Formula & Space group & Case & Method & Remark & Result \\
\hline
As$_5$P$_4$SiSn$_3$Zn$_2$ & C2/c, No. 15 & Zn vacancy, growth conditions most conducive to defect formation & ML-r2SCAN with HSE06 band edges & further charges may be stable & defect formation energy with E$_F$ halfway between the VBM and CBM 1.15 eV \\
Zn$_{0.875}$Mg$_{0.125}$Se/In$_{0.6875}$Ga$_{0.3125}$P heterojunction grown on InP(001) & - & - & ML-HSE06 + SOC & this method failed a lab check & conduction band step from Zn$_{0.875}$Mg$_{0.125}$Se to In$_{0.6875}$Ga$_{0.3125}$P -0.26 eV \\
BaSe2S & P21 & (101) surface & ML-r2SCAN & - & surface formation energy 0.34 J m⁻² \\
bilayer TaSe$_2$ & - & - & ML-r2SCAN+rVV10 & this method failed a lab check & W$_{sep}$ 0.359 J m⁻² \\
Zn2SiTe4 & Cmmm & (131) surface & ML-r2SCAN & - & surface formation energy 0.22 J m⁻² \\
Eu$_7$Mg$_{14}$Rh$_5$Sn$_3$ & Cm, No. 8 & - & ML-r2SCAN & - & modulus of rigidity (G) 25.4 GPa \\
AsKLi$_2$Se$_4$ & I222, No. 23 & - & ML-HSE06 & - & predicted bandgap energy 1.73 eV \\
Sr0.5Ca0.5SnO3/Ba0.5Ca0.5Zr0.25Hf0.75O3 on LaInO3(001) & - & - & an ML model of a dielectric-dependent hybrid + SOC & this method failed a lab check & conduction band step from Sr$_{0.5}$Ca$_{0.5}$SnO$_3$ to Ba$_{0.5}$Ca$_{0.5}$Zr$_{0.25}$Hf$_{0.75}$O$_3$ 1.90 eV \\